# A fitted model's guesses for real and hypothetical materials (not first-principles results)

Sc4In3BiSe6S6 (space group Pma2) | ML-r2SCAN+rVV10 | modulus of rigidity 20.2 GPa
tetragonal Sc₃Al₂₂Cu₃Re₁₀ (space group P4/mmm) | ML-DFT (r2SCAN) | modulus of rigidity 98 GPa
triclinic Li₄Te₂Pb₃Cl₆ (space group P-1) | ML-r2SCAN+rVV10 | modulus of rigidity 12.3 GPa
tetragonal HfCo₄Cd₃ (space group I4/mmm) | ML-DFT (r2SCAN) | modulus of rigidity 54 GPa
orthorhombic CaZn₂O₃ (space group Pmn2₁) | ML-DFT (r2SCAN) | modulus of rigidity 30.2 GPa
trigonal IrCuGe₃ (space group P-3m1) | ML-DFT (r2SCAN) | modulus of rigidity 29.7 GPa
tetragonal MnMgPd₁₄ (space group P4/mmm) | ML-DFT (r2SCAN) | modulus of rigidity 55 GPa
rhombohedral SrBeGePt₂ (space group R-3m) | ML-DFT (r2SCAN) | modulus of rigidity 28.2 GPa
monoclinic Mo₃GaSi₅ (space group P2) | ML-DFT (r2SCAN) | modulus of rigidity 161 GPa
Ca6Ge2OS (space group R3) | ML-r2SCAN+rVV10 | modulus of rigidity 31.1 GPa
orthorhombic ErCrB₄ (space group Pbam) | ML-DFT (r2SCAN) | modulus of rigidity 220 GPa
hexagonal ScCoSi (space group P-62m) | ML-DFT (r2SCAN) | modulus of rigidity 89 GPa
CuSi (space group P63/mmc) | ML-DFT (r2SCAN) | modulus of rigidity 48.5 GPa
hexagonal Sc₁₄TiSn (space group P-6m2) | ML-DFT (r2SCAN) | modulus of rigidity 36.2 GPa
trigonal C₃Sb₅As (space group P-3) | ML-r2SCAN+rVV10 | modulus of rigidity 25.0 GPa
orthorhombic PrHfO₃ (space group Pnma) | ML-DFT (r2SCAN) | modulus of rigidity 73 GPa
Ba8Ag2P (space group C2/m) | ML-DFT (r2SCAN) | modulus of rigidity 5.5 GPa
H2GaPO5 (space group P1) | ML-r2SCAN+rVV10 | modulus of rigidity 47.4 GPa
HfV4O12 (space group P-1) | ML-r2SCAN+rVV10 | modulus of rigidity 31.0 GPa
monoclinic Ba₃Cu₂Ge₄ (space group C2/m) | ML-DFT (r2SCAN) | modulus of rigidity 30.9 GPa
cubic Sc₂Ti₅Fe₄O₁₉ (space group Fd-3m) | ML-r2SCAN+U | modulus of rigidity 89 GPa
monoclinic Al₂PoSSe (space group P2/m) | ML-r2SCAN+D4 | modulus of rigidity 13.2 GPa
trigonal BaLaFeO₆ (space group P-31c) | ML-DFT (r2SCAN) | modulus of rigidity 28.6 GPa
orthorhombic SnAs₂Te₄ (space group Cmcm) | ML-r2SCAN+rVV10 | modulus of rigidity 21.5 GPa